Surrogate-model predictions

## monoclinic HfO2 (P21/c), interstitial Fe next to interstitial H
surrogate DFT-HSE06 results
binding energy (positive if they attract) (between neutral defects): 1.86 eV

## 4H-SiC (P63mc), Al on Si's site next to Re on Si's site
ML-DFT-HSE06 results
remark: shallow levels aren't counted
transition level above valence band (+2/+1): 0.66 eV

## θ-Al2O3 (C2/m), Re on Al's site next to Si on Al's site
estimated DFT-HSE06 results
remark: shallow levels aren't counted
transition level above valence band (+1/0): 4.89 eV